# Estimates from a network trained on simulations for possibly hypothetical materials (not first-principles results)

formula; space group; system; theory; remark; result
AlAs1−xPx (x = 0.4375)/AlxGa1−xP (x = 0.375) heterostructure (substrate: GaAs0.5625P0.4375(001)); -; -; ML-HSE06 + spin-orbit coupling; this method failed a lab check; valence band offset (AlAs0.5625P0.4375 relative to Al0.375Ga0.625P) -0.13 eV
Ag3MgIn3Cl8; R-3m; -; ML-r²SCAN+rVV10; -; hole eff. mass 0.79 m_e
film of Pd2As on β-Ga2O3(010); -; -; ML-r2SCAN meta-GGA; -; specific interfacial energy 1.80 J m-2
a-Ta0.56Si0.29Y0.15O1.172N0.688; -; -; ML-r2SCAN meta-GGA; a learned potential made the glass; estimated Eg including tail states 2.61 eV
Sc8Ti9CB36; R-3m; (01-15) surface; ML-r2SCAN meta-GGA; -; γ_surf 3.20 J m-2
(1 1 0) Pd3CuZn4 surface; I4/mmm, #139; -; ML-r2SCAN meta-GGA; -; workfunction 4.60 eV
BiAuF8; P2_1/m, #11; -; ML-HSE06 hybrid DFT; -; ion-clamped dielectric constant 2.82
Sr3Co(WO3)4; I4_1/a, #88; -; ML-r²SCAN+U and HSE06; -; ion-clamped dielectric constant 6.77